Surrogate-model predictions for possibly hypothetical materials (not simulated directly):

According to ML-DFT-r2SCAN, Y3Pt5Mo (Imma) has a reflectance (450 nm) of 52 %.
According to ML-DFT-r2SCAN, Sc$_{13}$Zn$_{12}$In$_9$Pd$_2$ (C2/m) has a states at Fermi level with spin-orbit coupling of 0.46 per eV per atom.
According to ML-DFT-r2SCAN, Ti$_2$SnO$_6$ (P1) has a magnetic moment of 0.00 μB/atom.
According to ML-DFT-r2SCAN, cubic strontium magnesium molybdenum oxide(111) has a filled surface states above valence top of 0.12 eV.
According to ML-DFT-HSE06, TlCuPaS3 (Cmcm) has a birefringence of 0.28.
At the ML-DFT-r2SCAN level, Sr$_5$LaN$_6$ (C2/m) shows an interband ε2 (1.25 eV) of 3.8.
At the ML-DFT-r2SCAN level, YAl8Co9Ru3 (P4/mmm) shows a longitudinal sound speed of 6.5 km/s.
At the ML-r2SCAN shifted to the HSE06 gap level, KFeSeO$_4$ (Cmcm) shows a birefringence at long wavelengths of 0.12.
At the ML-r2SCAN with spin–orbit coupling level, tetragonal GaSO4F (P4/nmm, No. 129) shows a conduction spin splitting of 0 meV.
At the ML-r2SCAN+rVV10 level, Ba$_2$SnS$_3$F$_2$ (Pnma) shows an elastic constant (C13) of 29 GPa.
According to ML-r2SCAN and HSE06, tetragonal Ba2CuTeO6 (I4/m, No. 87) has a strongest infrared line's intensity of 2119 km/mol.
According to ML-DFT-r2SCAN, BaZn3O4 (I-42m) has a volume of 14 Å³/atom.